Estimates from a network trained on simulations for real and hypothetical materials.

With ML-DFT (r2SCAN), we obtain for Mn3Pt (P63/mmc) a Debye temperature from the first moment of the phonon density of states of 316 K.